Surrogate-model predictions

Q: What does estimated r2SCAN+rVV10 give for the Zr(0001) [P6_3/mmc]/Ca3WO6(001) [P2_1/c] interface (remark: this method failed a lab check: work of separation)?
A: The ideal work of separation is 2.31 J/m2.

Q: What does estimated r2SCAN+rVV10 give for the V2AlC(0001) [P6_3/mmc]/Ni3P(101) [I-4] interface?
A: The ideal work of separation is 4.75 J/m2.

Q: What does estimated r2SCAN+rVV10 give for the Ag3Sn(001) [Pmmn]/TaB(001) [Cmcm] interface?
A: The ideal work of separation is 2.61 J/m2.

Task: estimate the estimated r2SCAN+rVV10 result for the ScPt3(110) [Pm-3m]/FeP2(001) [Pnnm] interface (remark: this method failed a lab check: work of separation).
Answer: ideal work of separation 3.55 J/m2